Surrogate-model predictions

rhombohedral RbNdO2(0001)/cubic LiCl(100) interface / surrogate r²SCAN+rVV10 / work of separation (WoS) 0.23 J m⁻²
I4/mmm TiAl3(112) on P63/mcm Hf5Si3(10-10) / surrogate r²SCAN+rVV10 / work of separation (WoS) 3.58 J m⁻²
hexagonal BaAg5(10-10)/tetragonal Ba2Nb5O9(001) interface / surrogate r²SCAN+rVV10 / work of separation (WoS) 1.15 J m⁻²
trigonal Co2AlSi2(0001)/tetragonal BaTiO3(100) interface / surrogate r²SCAN+rVV10 (remark: this method failed a lab check: work of separation) / work of separation (WoS) 1.3 J m⁻²
Fm-3m TiC(100) on P4/mmm PdHg(101) / surrogate r²SCAN+rVV10 / work of separation (WoS) 1.58 J m⁻²
Sc(0001) on C54-type TiSi2(010) / surrogate r²SCAN+rVV10 (remark: this method has passed no lab check, and failed one on pairs that react) / interfacial cleavage energy 3.36 J m⁻²
P213 CoSi(111) on P63/mmc Ta2GaC(0001) / surrogate r²SCAN+rVV10 / work of separation (WoS) 5.25 J m⁻²
CaCu5-type YCo5(11-21)/trigonal Ta2C(0001) interface / surrogate r²SCAN+rVV10 / work of separation (WoS) 4.77 J m⁻²
hexagonal Pt2Si3(10-10)/tetragonal SmSF(001) interface / surrogate r²SCAN+rVV10 (remark: this method failed a lab check: work of separation) / work of separation (WoS) 0.99 J m⁻²
Fm-3m Pt(100) on Immm K2PtS2(001) / surrogate r²SCAN+rVV10 (remark: this method failed a lab check: work of separation) / work of separation (WoS) 0.72 J m⁻²
Fm-3m LaMg3(100) on Fd-3m HfMo2(100) / surrogate r²SCAN+rVV10 / work of separation (WoS) 3.47 J m⁻²
tetragonal TiH2(101)/face-centered cubic Pd(100) interface / surrogate r²SCAN+rVV10 / work of separation (WoS) 3.8 J m⁻²
rhombohedral MoB2(10-11)/tetragonal YB4(100) interface / surrogate r²SCAN+rVV10 / work of separation (WoS) 3.68 J m⁻²
cubic YbHg(110)/hexagonal AlN(11-20) interface / surrogate r²SCAN+rVV10 (remark: this method failed a lab check: work of separation) / work of separation (WoS) 1.41 J m⁻²
B2 YbIn(100)/cubic ScS(100) interface / surrogate r²SCAN+rVV10 / work of separation (WoS) 1.39 J m⁻²
orthorhombic Sr2SnS4(010)/orthorhombic inverse perovskite Sr3SiO(001) interface / surrogate r²SCAN+rVV10 / work of separation (WoS) 1.57 J m⁻²
Cmcm ZrSi2(001) on P21/m HfTe3(001) / surrogate r²SCAN+rVV10 / work of separation (WoS) 0.75 J m⁻²
P63/mmc Re(10-10) on I4/m Nb4N5(100) / surrogate r²SCAN+rVV10 / work of separation (WoS) 3.18 J m⁻²
A15 Cr3Si(111)/trigonal SiTe2(0001) interface / surrogate r²SCAN+rVV10 / work of separation (WoS) 3.31 J m⁻²
Au(001) on LaInO3(100) / surrogate r²SCAN+rVV10 (remark: this method failed a lab check: a work of adhesion's change between two substrates) / interfacial cleavage energy 1.12 J m⁻²
pyrite-type PdAs2(110)/pyrite-type PtAs2(110) interface / surrogate r²SCAN+rVV10 (remark: this method failed a lab check: work of separation) / work of separation (WoS) 3.1 J m⁻²
P6/mmm ScB2(11-20) on P42/mnm SnO2(100) / surrogate r²SCAN+rVV10 (remark: this method failed a lab check: work of separation) / work of separation (WoS) 3.42 J m⁻²
P21/c Pd7Se2(100) on P4/mmm CoPt(101) / surrogate r²SCAN+rVV10 / work of separation (WoS) 2.67 J m⁻²
cubic RhSi(110)/trigonal SiO2(01-11) interface / surrogate r²SCAN+rVV10 (remark: this method failed a lab check: work of separation) / work of separation (WoS) 1.55 J m⁻²
hexagonal LaCu2(10-11)/NaCl-type ThP(100) interface / surrogate r²SCAN+rVV10 / work of separation (WoS) 1.65 J m⁻²
body-centered cubic Nb(110)/orthorhombic Nb2B3(010) interface / surrogate r²SCAN+rVV10 / work of separation (WoS) 4.12 J m⁻²
orthorhombic PdSi(101)/bct In(101) interface / surrogate r²SCAN+rVV10 / work of separation (WoS) 1.69 J m⁻²
P6/mmm YSi2(10-10) on P6/mmm LaCu2(10-10) / surrogate r²SCAN+rVV10 / work of separation (WoS) 2.78 J m⁻²
Cu3Au(111) on TiAl-ended Ti3AlC(111) / surrogate r²SCAN+rVV10 (remark: this method has passed no lab check, and failed one on pairs that react) / interfacial cleavage energy 3.59 J m⁻²
cubic RhSi(110)/orthorhombic AgCuS(010) interface / surrogate r²SCAN+rVV10 (remark: this method failed a lab check: work of separation) / work of separation (WoS) 1.63 J m⁻²
rock-salt ThGe(100)/chalcopyrite-type CuPN2(101) interface / surrogate r²SCAN+rVV10 (remark: this method failed a lab check: work of separation) / work of separation (WoS) 2.85 J m⁻²
cubic SrTiO3(100)/cubic Cs2TeBr6(100) interface / surrogate r²SCAN+rVV10 / work of separation (WoS) 0.23 J m⁻²